Estimates for ideal, clean interfaces

{"formula": "Ni(001) on KCl(110) (rock salt structure)", "xc": "ML-r2SCAN+rVV10", "remark": "this method failed a lab check: a work of adhesion's change between two substrates", "work of separation [J/m²]": 0.62}
{"formula": "hexagonal MoS2 (0001)/BaAu2P4 (001) interface", "xc": "ML-r2SCAN+rVV10", "work of separation [J/m²]": 0.31}
{"formula": "YRh2 (110)/Sc2Se3 (001) interface", "xc": "ML-r2SCAN+rVV10", "remark": "this method failed a lab check: work of separation", "work of separation [J/m²]": 1.99}
{"formula": "Zr5Si3 (0001)/Ti2GaN (0001) interface", "xc": "ML-r2SCAN+rVV10", "work of separation [J/m²]": 4.25}
{"formula": "R-3m Bi(0001) on P63/mmc Sc2O2S(0001)", "xc": "ML-r2SCAN+rVV10", "remark": "this method failed a lab check: work of separation", "work of separation [J/m²]": 0.26}
{"formula": "P42/mnm NiF2(101) on F-43m ZnTe(110)", "xc": "ML-r2SCAN+rVV10", "work of separation [J/m²]": 0.28}
{"formula": "PtGe2 (110)/MgSiAs2 (001) interface", "xc": "ML-r2SCAN+rVV10", "remark": "this method failed a lab check: work of separation", "work of separation [J/m²]": 1.24}
{"formula": "SnS (100)/SiC (110) (F-43m) interface", "xc": "ML-r2SCAN+rVV10", "work of separation [J/m²]": 1.52}
{"formula": "P-3m1 SiTe2(10-10) on P63/mmc V2AlC(0001)", "xc": "ML-r2SCAN+rVV10", "work of separation [J/m²]": 3.16}
{"formula": "NiAl (111)/CsBr (110) interface", "xc": "ML-r2SCAN+rVV10", "remark": "this method failed a lab check: work of separation", "work of separation [J/m²]": 0.55}
{"formula": "FePt (101)/PtCoO2 (0001) interface", "xc": "ML-r2SCAN+rVV10", "work of separation [J/m²]": 4.94}
{"formula": "P63/mmc PtSn(10-11) on Cmcm HfTe5(010)", "xc": "ML-r2SCAN+rVV10", "work of separation [J/m²]": 1}
{"formula": "BaMgF4 (010)/rhombohedral InSe (0001) interface", "xc": "ML-r2SCAN+rVV10", "work of separation [J/m²]": 0.22}
{"formula": "V (111)/TiSi2 (010) (Cmcm) interface", "xc": "ML-r2SCAN+rVV10", "work of separation [J/m²]": 5.06}
{"formula": "BaZnO2 (01-12)/MgGeAs2 (001) interface", "xc": "ML-r2SCAN+rVV10", "work of separation [J/m²]": 1.32}
{"formula": "Re (0001)/NaCl (001) interface", "xc": "ML-r2SCAN+rVV10", "remark": "this method failed a lab check: a work of adhesion's change between two substrates", "work of separation [J/m²]": 0.37}